These calculated values have been blurred a little, so none is exact

{"formula": "diamond cubic Si", "sg": "Fd-3m", "case": "Te on Si's site next to a vacancy of Si", "xc": "approximate HSE06", "(-/0) CTL above the VBM [eV]": 0.8}
{"formula": "α-Al₂O₃", "sg": "R3̄c", "case": "La dopant on an Al site next to a C dopant on an Al site", "xc": "approximate HSE06", "(2-/-) CTL above the VBM [eV]": 5.27}